However they are worded, all statements below give machine-learned estimates of the named method's results, not calculations or measurements. Some random noise has been added.

Next is the complex formed when a single W interstitial joins a monovacancy with one Sn substituted in its first shell in germanium, where ML-predicted HSE06 puts the incremental binding energy (separate cluster and interstitial minus the combined complex, all neutral) at 2.6 eV.
As for the complex formed when Au at an interstitial site joins the vacancy-centred Al3V cluster in Ge, the interstitial binding energy (relative to the existing neutral cluster and a distant neutral interstitial, positive if bound) with ML-predicted HSE06 comes out at 4.4 eV.
Within the ML-predicted HSE06 approximation, the neutral-interstitial binding energy for an interstitial Ti atom trapped by the Bi4V complex in Si (Fd-3m) takes the value 0.8 eV.
The table lists the ML-predicted HSE06 total neutral-cluster binding energy for the ZnSe3V complex in silicon as 10.03 eV.
Result for a defect pair in Ge (Fd-3m) with a single W interstitial next to a single Pt interstitial, ML-predicted HSE06 level, neutral-pair binding energy (positive when the pair is more stable than its separate neutral parts): 1.0 eV.
ML-predicted HSE06 neutral-interstitial binding energy for the defect in germanium made by adding the Hf_i defect to a cluster of three As substituted next to a vacancy: 2.6 eV.
Entry for a single Mn interstitial directly beside an extra Nb atom between lattice sites in silicon: ML-predicted HSE06 neutral complex binding energy = 1.19 eV.
The ML-predicted HSE06 result for the defect-defect binding energy of a defect pair in SiGe, ordered as zinc blende (the real alloy is random) with one Sn atom in place of a host Si atom next to one Zn atom in place of a host Si atom (remark: all defects neutral) is 0.24 eV.
Within ML-predicted HSE06, the trap binding energy (last interstitial only, all species neutral, positive if trapped) for a single Ag interstitial added to the SeV cluster in Si (Fd-3m) comes to about 3.7 eV.
The ML-predicted HSE06 prediction for the neutral complex binding energy of SiGe, ordered as zinc blende (the real alloy is random) containing Zr on the Si sublattice and Au at a site normally held by Ge as nearest neighbours is 1.2 eV.
If ML-predicted HSE06 is used for Si containing interstitial Au attached to the In3V complex, the resulting incremental binding energy (separate cluster and interstitial minus the combined complex, all neutral) is 2.87 eV.
Method: ML-predicted HSE06; property: attachment energy (one extra neutral interstitial joining a neutral cluster, positive if bound); structure: the defect in Si (Fd-3m) made by adding the Ti_i defect to the P2V complex; value: 2.56 eV.
With ML-predicted HSE06, the pair binding strength (energy by which the neutral pair lies below its separate neutral constituents) for a defect pair in Si (Fd-3m) with a single As atom replacing Si next to interstitial Mn is 0.2 eV.
Property: pair binding energy (neutral charge states, negative if unbound); system: the Sr_Si substitutional defect in the first coordination shell of Sr on the Si sublattice in SiGe, ordered as zinc blende (the real alloy is random); ML-predicted HSE06 value: about 1.51 eV.
Note that the ML-predicted HSE06 association energy (energy released on pairing, with all species neutral) for the Si monovacancy immediately neighbouring a single Zr atom replacing Ge in SiGe (F-43m) is 2.90 eV.
System: Be occupying one Si site directly beside an interstitial Sc atom in SiGe (F-43m); functional: ML-predicted HSE06; binding energy (cost of moving the two defects far apart, all species neutral): about 2.0 eV.
Q: What is the ML-predicted HSE06 neutral binding energy (referenced to the two isolated neutral defects, positive if pairing is favoured) for substitutional Ag on the Ge site paired with an interstitial W atom at nearest-neighbour distance in SiGe? A: about 1.60 eV.
ML-predicted HSE06 predicts the complex binding energy (sum of the two neutral formation energies minus that of the neutral pair) for interstitial Zr and an interstitial S atom side by side in Ge to be 1.3 eV.
